Estimates, from a fitted model

Columns: ML-estimated coefficient of thermal conductivity [W/(m K)]; ML-estimated Young's modulus [GPa]; ML-estimated enthalpy of formation [eV/atom]; ML-estimated characteristic Debye temperature [kelvin]; ML-estimated mean atomic volume [Å³]
EuCoNiAs2 11.3 90 -0.72 234 17.31
SbCS₂Br₅N₂O (P2₁/c, no. 14) 0.88 12 -0.13 128 26.2
Tl₂Ga₂Rh₂Se₃S₄ 1.16 57 -0.63 212 22.5
CsPd₂Br₅ 0.84 17 -0.89 120 31.5
CeFe₄Bi₁₂ 1.27 70 -0.04 165 25.6
Tb₂Ga₂O₇ 4.10 250 -2.95 503 11.45
ZrPtSn 9.6 180 -1.11 321 21.1
MgGeAs₂ 8.4 71 -0.34 296 24.3
AlFeAgSbAs 1.77 90 -0.18 252 19.42
Sr₅B₂O₈ 2.40 80 -3.18 357 14.18
As3C 14.5 65 0.30 273 19.36
K₃Sc₂Cl₉ 1.37 28 -2.38 235 27.3
Yb₂S₃O₁₂ 3.60 66 -2.30 327 14.23
AlSiTe₃ 1.24 40 -0.37 190 29.3
Y2C3N6 6.7 100 -0.83 432 14.42
Pb₃WNi₂ 10.0 100 0.11 199 19.58
Sr₀.₉Sn₀.₁S 2.11 80 -2.24 305 26.9
FeI₃ 1.11 20 -0.30 120 35.6
VCdFe2 14.3 160 0.01 350 13.90
BaMg(GeO₃)₂ 2.66 110 -2.57 409 13.81
MgCuTe₂ 7.7 37 -0.53 189 26.9
Al2Fe (Fddd) 9.3 210 -0.30 595 13.02
Zr₁.₀₆₄Ti₀.₀₅₆Ir₀.₉₈Sb₀.₉ 6.4 180 -1.00 290 20.3
Yb₂Er₂In₂Si₆O₂₁ 4.15 190 -3.24 497 12.46
Ba₀.₅₇La₀.₀₀₁F₂.₄₃ 1.29 32 -2.42 217 15.47
TeSi 3.89 49 -0.15 222 26.9
Nb₃Pd₃Bi₄ 3.16 90 -0.25 189 21.4
K₁.₀₂Gd₀.₉₆Si₀.₉₈O₄ 2.50 110 -3.30 427 14.02
In0.973O0.01Te0.99 0.90 40 -0.37 165 30.7
YbRb₃Zn₂Sb₂Bi₆ 1.69 32 -0.41 124 33.6
Nd₂TiO₂S₃ 1.82 110 -2.75 331 18.08
TmTlS2 1.33 70 -1.65 210 25.2